Machine-learning estimates, not calculations

| formula | space group | system | method | remark | result |
|---|---|---|---|---|---|
| BN | F-43m | Ti on B's site next to interstitial K | surrogate HSE | shallow levels aren't counted | E(+2/+1) - E_VBM 2.87 eV |
| β-gallium oxide | - | Al–Ag complex (Al_Ga–Ag_Ga) | ML-HSE | - | E_b for Ag_Ga^{0} + Al_Ga^{0} -> (Ag_Ga-Al_Ga)^{0} (positive if bound) 0.07 eV |
| zinc-blende InP | F-43m | Al on In's site next to P on In's site | estimated HSE | - | E_b for neutral pair from neutral constituents (positive if bound) 0.11 eV |
| hafnium silicate | I4_1/amd | La–Cl complex (La_Si–Cl_O) | ML-estimated HSE | - | E_b for Cl_O^{-1} + La_Si^{-1} -> (Cl_O-La_Si)^{-2} (positive if bound) 0.45 eV |